Output of a DFT surrogate for known or invented materials (not simulated directly).

Calculations on La2BC2 in I4/mmm with ML-r²SCAN yield a compression modulus of 95 GPa.
With ML-r²SCAN, we obtain for Sc4AuInC2 in P-6m2 a compression modulus of 102 GPa.
Calculations on Pd4CoCu in P4/mmm with ML-r2SCAN+rVV10 yield a compression modulus of 193 GPa.
With ML-r²SCAN, we obtain for Ra6CrGaPd4O15 in P42nm a compression modulus of 107 GPa.
With ML-r²SCAN, we obtain for NiMoIr4 in Pmmm a compression modulus of 333 GPa.
Calculations on ordered MnCd0.5Hg0.5Se2 in P-42m with ML-r²SCAN yield a compression modulus of 51.4 GPa.
With ML-r2SCAN+rVV10, we obtain for C8H16CuN8Ru in P-1 a compression modulus of 16.2 GPa.
With ML-r²SCAN, we obtain for LaNdZr2O7 in Pm a compression modulus of 165 GPa.
Calculations on Ba2MnUO6 in P21/c with ML-r2SCAN+U yield a compression modulus of 109 GPa.
With ML-r²SCAN, we obtain for Ba2ZnN3 in P6_3/mmc a compression modulus of 62 GPa.
With ML-GGA-PBEsol, we obtain for Sc2NbWC3H in R-3m a compression modulus of 223 GPa.
Calculations on Li2MgHfO4 in I-4m2 with ML-r2SCAN+U yield a compression modulus of 134 GPa.